Learned estimates of DFT results for known or invented materials:

crystal & symmetry & functional & remark & estimated band gap [eV] \\
\hline
Co$_3$Li$_2$B$_2$ & Pbam, no. 55 & ML-r2SCAN & - & 0.0 \\
Ho$_3$AsSeTe & C2/m, no. 12 & ML-r²SCAN+rVV10 & 4f levels left out & 0.0 \\
PbCaSrBaS$_4$ & Fm$\bar{3}$m, no. 225 & ML-r²SCAN+rVV10 & - & 2.6 \\
Co$_6$Ga$_2$AlTi$_3$ & R$\bar{3}$m, no. 166 & ML-r2SCAN & - & 0.0 \\
RhNb$_3$ & P4/mmm, no. 123 & ML-r2SCAN & - & 0.0 \\
Na$_2$Zn$_2$C$_{12}$O$_{12}$·2H$_2$O & P2$_1$/c, no. 14 & ML-r2SCAN & - & 3.1 \\
Sn$_2$MgNb & P4/nmm, no. 129 & ML-r2SCAN & - & 0.0 \\
V$_8$RuLu$_7$O$_{32}$ & C2/m, no. 12 & ML-r2SCAN & - & 0.7 \\